Machine-learning estimates, not calculations

With estimated r2SCAN+rVV10, we obtain for P4/mmm FePd(101) on C2/m As2Te3(001) (remark: this method failed a lab check: work of separation) an interface separation energy of 1.66 J m⁻².
With estimated r2SCAN+rVV10, we obtain for hexagonal Mg(10-10)/bcc Cs(110) an interface separation energy of 0.57 J m⁻².
With estimated r2SCAN+rVV10, we obtain for tetragonal HfO2(100)/tetragonal KrF2(112) an interface separation energy of 0.87 J m⁻².
Calculations on tetragonal SrGa4(103)/cubic YZn(111) with estimated r2SCAN+rVV10 yield an interface separation energy of 2.01 J m⁻².
Calculations on tetragonal W2B(001)/hexagonal TlInS2(10-12) with estimated r2SCAN+rVV10 (remark: this method failed a lab check: work of separation) yield an interface separation energy of 2.68 J m⁻².
Calculations on orthorhombic AgCuS(010)/cubic ScF3(100) with estimated r2SCAN+rVV10 yield an interface separation energy of 0.6 J m⁻².
Calculations on α-Ti3AlC2(0001)/fcc Rh(111) with estimated r2SCAN+rVV10 yield an interface separation energy of 5.91 J m⁻².
Calculations on tetragonal InGaP2(100) [zincblende (110)]/trigonal CaZn2P2(10-11) with estimated r2SCAN+rVV10 yield an interface separation energy of 0.55 J m⁻².
Calculations on P4/mbm Nb3Si2(100) on P-3m1 Zr5Te6(11-20) with estimated r2SCAN+rVV10 yield an interface separation energy of 2.76 J m⁻².
Calculations on Cmcm CaAg(001) on Fd-3m Si(110) with estimated r2SCAN+rVV10 (remark: this method failed a lab check: work of separation) yield an interface separation energy of 2.31 J m⁻².
With estimated r2SCAN+rVV10, we obtain for a film of Na(110) on Al-terminated AlB2(0001) (remark: this method has passed no lab check, and failed one on pairs that react) a work of interfacial separation per unit area of 0.95 J m⁻².
With estimated r2SCAN+rVV10, we obtain for I4/mcm Pt3Ge(112) on F-43m NdPdBi(110) (remark: this method failed a lab check: work of separation) an interface separation energy of 2.57 J m⁻².